Output of a DFT surrogate for known or invented materials (not simulated directly).

## BaAg2MnV2O8 (P-1), neutral barium vacancy, Ba-rich regime
ML-r2SCAN meta-GGA results
defect formation energy: 7.64 eV

## Pa-3 RuS2(100) on R-3m TlErS2(0001)
ML-r²SCAN+rVV10 with HSE06 band edges results
remark: 4f levels left out
valence band offset ΔEv (positive if lower in TlErS2): -1.29 eV

## NiRu2Ir9 (Cm), (001) facet
ML-r2SCAN meta-GGA results
vacuum work function: 5.10 eV

## Sm3WO6Cl3 (P6_3/m), samarium-on-chlorine antisite defect, under the most favorable growth conditions for the defect
ML-r²SCAN with HSE06 band edges results
remark: further charges may be stable
E_form (EF at midgap): 1.27 eV

## Cr12Sb6Te2S3O27 (P2_1/m)
ML-r²SCAN+rVV10 results
effective mass of electrons: 2.58 m_0

## CuPd2Te4 (C2/m)
ML-r2SCAN meta-GGA results
bulk modulus: 73 GPa

## Zr3Ga2 on AlGaN2(000-1)
ML-r2SCAN meta-GGA results
interfacial energy γ: -0.26 J/m2

## YCrSe3 (Pnma)
ML-r2SCAN meta-GGA results
ion-clamped dielectric constant (r²SCAN): 11.9

## Ba3SrTi16N24 (P2_1)
ML-r2SCAN meta-GGA results
remark: without LO-TO splitting
highest Γ-point phonon frequency: 879 cm⁻¹

## LaYBaPO2 (P6_3mc)
ML-GW (G0W0 from HSE06) results
predicted electronic band gap: 0.25 eV

## melt-quenched amorphous 60.7SiO2·34.6MgO·4.7Al2O3
ML-r2SCAN meta-GGA results
remark: a learned potential made the glass
predicted bandgap with tail states: 4.35 eV

## CaBeP2 (Pnma), (015) facet
ML-r2SCAN meta-GGA results
ΔE_ads(CO) at the r²SCAN level: -0.86 eV

## 1L-PtS2/Nb2CS2
ML-r²SCAN+rVV10 results
energy per unit area to separate the interface into unrelaxed slabs: 0.29 J/m2

## BaIn2As2 (P6_3/mmc)
ML-r²SCAN+rVV10 results
εs: 18.7

## Ba2PbB6O12 (R-3c)
ML-r2SCAN meta-GGA results
predicted electronic band gap: 4.60 eV

## YW2Fe10 (Immm)
ML-r2SCAN meta-GGA results
plasma frequency ωp: 2.62 eV